Predictions of a model fitted to DFT for possibly hypothetical materials (not first-principles results)

amorphous Al51Hf49 oxide / ML-r2SCAN+rVV10 (remark: a learned potential made the glass) / formation energy relative to the pure elements: -3.5 eV atom⁻¹
non-crystalline TiO₂-TeO₂-SiO₂ (molar ratio 50:34:16) / ML-r2SCAN+rVV10 (remark: a learned potential made the glass) / formation energy relative to the pure elements: -2.5 eV atom⁻¹
non-crystalline Se₅₄As₂₅Al₁₅Te₆ / ML-r2SCAN+rVV10 (remark: a learned potential made the glass) / formation energy relative to the pure elements: -0.3 eV atom⁻¹
amorphous W52Ta48 oxide / ML-r2SCAN+rVV10 (remark: a learned potential made the glass) / formation energy relative to the pure elements: -2.6 eV atom⁻¹
non-crystalline Hf₄₆N₄₀H₈Zr₆ (2.497 g/cm3) / ML-r2SCAN+rVV10 (remark: a learned potential made the glass) / formation energy relative to the pure elements: -1.5 eV atom⁻¹
non-crystalline S₅₀Si₃₅As₁₅ / ML-r2SCAN+rVV10 (remark: a learned potential made the glass) / formation energy relative to the pure elements: -0.4 eV atom⁻¹
a-Fe₅₈Ta₃₆W₆ / ML-r²SCAN (remark: a learned potential made the glass) / formation energy relative to the pure elements: 0.2 eV atom⁻¹
amorphous Ag9Ge3S88 / ML-r2SCAN+rVV10 (remark: a learned potential made the glass) / formation energy relative to the pure elements: 0.1 eV atom⁻¹